Machine-learning estimates, not calculations

Task: estimate the ML-predicted HSE06 result for a S-on-As substitution complexed with a C-on-As substitution in Al1 As1.
Answer: binding energy (positive if they attract) (C_As(-1) + S_As(+1) → C_As–S_As(0)) 0.36 eV

Q: What does estimated HSE06 give for a Sc-on-Ge substitution complexed with a Sb-on-Si substitution in zinc-blende SiGe (an ordered alloy)?
A: The binding energy (positive if they attract) (Sb_Si(+1) + Sc_Ge(-1) → Sb_Si–Sc_Ge(0)) is 0.64 eV.